Compound	Symmetry	Theory	Remark	top zone-centre optical mode [cm⁻¹]
Ba3SnS5	I4/mcm	ML-r²SCAN+rVV10	without LO-TO splitting	404
C9H11Br2NO5	P-1	ML-r²SCAN+rVV10	without LO-TO splitting	3356